Estimates for ideal, clean interfaces

Rh(111)/Ti-terminated Ti5Si3(10−11) (Mn5Si3 type) interface by ML-predicted r2SCAN+rVV10 (remark: this method has passed no lab check, and failed one on pairs that react) → work of separation 5.2 J/m²